Estimates for ideal, clean interfaces

| crystal | functional | remark | work of separation [J/m^2] |
|---|---|---|---|
| Pm-3m YbHg(111) on Fddd RuAl2(111) | surrogate r2SCAN+rVV10 | this method failed a lab check: work of separation | 2.1 |
| α-Ta(110) with a tetragonal NbP(001) overlayer | surrogate r2SCAN+rVV10 | - | 4.9 |
| I-42d CaGeN2(001) on P4/nmm SmSF(001) | surrogate r2SCAN+rVV10 | - | 1.44 |
| chalcopyrite CuAlTe$_{2}$(110) with a cubic LaPd$_{3}$(100) overlayer | surrogate r2SCAN+rVV10 | this method failed a lab check: work of separation | 1.89 |
| tetragonal ZnGa$_{2}$Te$_{4}$(100) with a rhombohedral Ti$_{8}$C$_{5}$(01-12) overlayer | surrogate r2SCAN+rVV10 | this method failed a lab check: work of separation | 1.61 |
| wurtzite-stannite Cu$_{2}$ZnSiS$_{4}$(010) with a hexagonal MoTe$_{2}$(0001) overlayer | surrogate r2SCAN+rVV10 | - | 0.37 |
| cubic Na$_{2}$Se(111) with a D8m V$_{5}$Si$_{3}$(110) overlayer | surrogate r2SCAN+rVV10 | this method failed a lab check: work of separation | 0.82 |
| orthorhombic Ag$_{2}$GeO$_{3}$(010) with a fcc Pd(110) overlayer | surrogate r2SCAN+rVV10 | this method failed a lab check: work of separation | 1.99 |
| P6/mmm FeSn(0001) on F-43m HoAuSn(110) | surrogate r2SCAN+rVV10 | this method failed a lab check: work of separation | 2.43 |
| cubic GeTe(110) with a half-Heusler LiZnP(110) overlayer | surrogate r2SCAN+rVV10 | - | 0.79 |
| rhombohedral Al$_{2}$O$_{3}$(01-12) with a monoclinic AlWO$_{4}$(20-1) overlayer | surrogate r2SCAN+rVV10 | - | 0.69 |
| Au(001)/WO$_{3}$(−101) interface | surrogate r2SCAN+rVV10 | this method failed a lab check: a work of adhesion's change between two substrates | 0.48 |